## V3Ni21Cl16 (P-6m2)
ML-r2SCAN results
resistivity times mean free path: 93 ×10⁻¹⁶ Ω m²

## Bi5Te8 (F-43m)
ML-r2SCAN+rVV10 results
resistivity times mean free path: 78 ×10⁻¹⁶ Ω m²

## Ag2ZnGe2 (P4/mbm)
ML-r2SCAN results
resistivity times mean free path: 13.0 ×10⁻¹⁶ Ω m²

## Ba2Y6Ag2Pd4Rh (C2/m)
ML-r2SCAN+rVV10 results
resistivity times mean free path: 25.3 ×10⁻¹⁶ Ω m²

## Ca2ScAu4Ga3 (P-4m2)
ML-r2SCAN results
resistivity times mean free path: 17.9 ×10⁻¹⁶ Ω m²

## La2Ni2Ag3 (C2/m)
ML-r2SCAN results
resistivity times mean free path: 20.2 ×10⁻¹⁶ Ω m²

## Ti2IrGe3 (Fmmm)
ML-r2SCAN results
resistivity times mean free path: 25.3 ×10⁻¹⁶ Ω m²

## TbZn2Co6Ni4Rh (Immm)
ML-r2SCAN results
resistivity times mean free path: 14.6 ×10⁻¹⁶ Ω m²

## Sr6Ge12IrPd6Pt3Rh2 (P4/mmm)
ML-r2SCAN results
resistivity times mean free path: 17.8 ×10⁻¹⁶ Ω m²

## Ti2NbPd8 (C2/m)
ML-r2SCAN results
resistivity times mean free path: 20.2 ×10⁻¹⁶ Ω m²

## Sc3ZnAl3Ni2 (P-62m)
ML-r2SCAN results
resistivity times mean free path: 17.3 ×10⁻¹⁶ Ω m²

## La3Zn5 (Cmcm)
ML-r2SCAN results
resistivity times mean free path: 23.1 ×10⁻¹⁶ Ω m²

## Mn6CN2 (P-31m)
ML-r2SCAN results
resistivity times mean free path: 18.4 ×10⁻¹⁶ Ω m²

## Sc3Ni2Zn3 (P-62m)
ML-r2SCAN results
resistivity times mean free path: 13.3 ×10⁻¹⁶ Ω m²

## LaGaGe (Imm2)
ML-r2SCAN results
resistivity times mean free path: 49.3 ×10⁻¹⁶ Ω m²

## FeCu2Sb9 (P4/mbm)
ML-r2SCAN results
resistivity times mean free path: 27.6 ×10⁻¹⁶ Ω m²

## LiSiAg2Ge2Au6 (P1)
ML-r2SCAN results
resistivity times mean free path: 18.6 ×10⁻¹⁶ Ω m²

## MgCdMn4S8 (C2/m)
ML-r2SCAN results
resistivity times mean free path: 70 ×10⁻¹⁶ Ω m²

## Ge2Zn15Ag2 (R-3m)
ML-r2SCAN results
resistivity times mean free path: 15.9 ×10⁻¹⁶ Ω m²

## HfTiAu (P2_1/m)
ML-r2SCAN results
resistivity times mean free path: 24.2 ×10⁻¹⁶ Ω m²

## CaYScPd9 (P4/mmm)
ML-r2SCAN results
resistivity times mean free path: 13.8 ×10⁻¹⁶ Ω m²

## Y2NiGe2 (C2/m)
ML-r2SCAN results
resistivity times mean free path: 27.4 ×10⁻¹⁶ Ω m²

## AuZn4Al7 (P-3m1)
ML-r2SCAN results
resistivity times mean free path: 8.5 ×10⁻¹⁶ Ω m²

## ErAgSn (I4/mmm)
ML-r2SCAN results
resistivity times mean free path: 35.5 ×10⁻¹⁶ Ω m²